GaSe in P63/mmc, N on Se's site, in the growth that favours it most | ML-r²SCAN+rVV10 with HSE06 band edges (remark: further charges may be stable) | formation energy (EF = Eg/2) 1.47 eV
rhombohedral GeTe (11-20) on an orthorhombic SiS2 (010) substrate, coincidence cell 2 | ML-r²SCAN+rVV10 (remark: this method failed a lab check) | work of separation W_sep 0.20 J/m2
amorphous (TiO2)0.708(HfO2)0.267(La2O3)0.026 | ML-r²SCAN (remark: a learned potential made the glass) | static relative permittivity εr 26.9
YIr3P in I4mm, No. 107 | ML-r²SCAN+rVV10 | estimated bandgap 0.00 eV
LaV on amorphous HfSiO4 | ML-r²SCAN (remark: a learned potential made the glass) | W_sep (unrelaxed) 2.51 J/m2
Cs4CuF7 in P63mc | ML-r²SCAN | estimated bandgap 1.26 eV
Ga (010) on a wurtzite-type BeO (11−20) substrate | ML-r²SCAN+rVV10 with HSE06 band edges | n-type Schottky barrier 5.17 eV
amorphous Zn49P26In20Ga5 oxide | ML-r²SCAN+rVV10 (remark: a learned potential made the glass) | Young modulus 82 GPa
Ba6SrPt in C2/m | ML-r²SCAN | unscreened plasma frequency 1.64 eV
C12H8Hg2I4N6 in P-1, No. 2 | ML-r²SCAN+rVV10 | CBM effective mass 4.4 m₀
InAlAs (In content 50%)/In0.8125Al0.1875As0.5P0.5 heterojunction, coherently strained to (110)-oriented In0.75Al0.25As | ML-HSE06+SOC (remark: this method failed a lab check) | valence band offset (In0.5Al0.5As relative to In0.8125Al0.1875As0.5P0.5) 0.05 eV
BeMn4SiB4PoO12 in I-4, No. 82 | ML-r²SCAN+U | bulk modulus B 146 GPa
Tb2CoRe4Sn2Ge4 in I4/mmm, No. 139 | ML-r²SCAN | unscreened plasma frequency 2.53 eV
zinc silicon diarsenide in I-42d, No. 122, As_i, under the most favorable growth conditions for the defect | ML-r²SCAN with HSE06 band edges (remark: further charges may be stable) | formation energy (EF = Eg/2) 3.50 eV
Sn (100) on an aluminium diboride-type YB2 (10−11) substrate | ML-r²SCAN+rVV10 (remark: this method failed a lab check) | work of separation W_sep 1.85 J/m2
Au (111) on a fluorite-type CaF2 (110) substrate | ML-r²SCAN+rVV10 (remark: this method failed a lab check) | work of separation W_sep 0.47 J/m2